Within ML-r2SCAN+rVV10, the (10-12) face of Sc4P2O (P-3m1) is found to have a specific surface energy of 1.25 J/m^2.